Rough figures, taken from calculations and perturbed at random

monoclinic hafnium oxide, complex of aluminum at the hafnium position and a vacant oxygen site / approximate HSE06 / pair binding energy (> 0 is attractive) for (Al_Hf–Va_O)[2+] formed from Al_Hf[0] + Va_O[2+]: 1.07 eV
SiC [F-43m], N migration by the vacancy mechanism, 3C, on Si's site, paired with a vacancy of Si, charge -1, unpaired electrons: 2 / approximate HSE06 / three-dimensional migration energy: 6 eV
aluminum nitride, complex of a vacant aluminum site and hydrogen in an interstitial position / approximate HSE06 (remark: v_Al can rearrange into a lower defect) / pair binding energy (> 0 is attractive) for (Va_Al–H_i)[2-] formed from Va_Al[3-] + H_i[1+]: 4.32 eV
HZO [Pc], complex of fluorine at the oxygen position and scandium at the hafnium position, ordered mixed crystal / approximate HSE06 / pair binding energy (> 0 is attractive) for (F_O–Sc_Hf)[2-] formed from F_O[1-] + Sc_Hf[1-]: 0.41 eV